Estimated by a model fitted to DFT

Q: What does surrogate HSE06 give for the complex formed by a substitutional Si impurity at the Hf site and a Li interstitial in monoclinic hafnium(IV) oxide (remark: shallow levels aren't counted)?
A: The acceptor ionization energy (0/-1) is 4.63 eV.